Formula, Method, Remark, E_v(first layer) - E_v(second layer) [eV]
AgNb0.75Sb0.25O3/PbTiO3 on SrTiO3(001), an ML model of a dielectric-dependent hybrid + spin-orbit coupling, this method failed a lab check, -0.51
β-Al0.25In0.5Ga1.25O3/β-In0.25Ga1.75O3 on β-In0.25Ga1.75O3(−201), an ML model of a dielectric-dependent hybrid + spin-orbit coupling, this method failed a lab check, 0.20
"PbHfₓGe₁₋ₓO₃ (x = 0.5)–KₓAg₁₋ₓNbO₃ (x = 0.5) heterointerface, (001) orientation, at the in-plane lattice constant of NdScO₃", an ML model of a dielectric-dependent hybrid + spin-orbit coupling, this method failed a lab check, 0.39
"β-AlInₓGa₁₋ₓO₃ (x = 0.25)–β-Ga₂O₃ heterointerface, (001) orientation, at the in-plane lattice constant of β-Al₀.₇₅Ga₁.₂₅O₃", an ML model of a dielectric-dependent hybrid + spin-orbit coupling, this method failed a lab check, -0.10